These calculated values have been blurred a little, so none is exact

When carbon substituting for oxygen paired with titanium substituting for aluminum in sapphire (alumina) is calculated with approximate HSE, the complex binding energy (energy cost of separating the pair) for C_O′ + Ti_Al^{×} -> (C_O-Ti_Al)′ is 1.94 eV.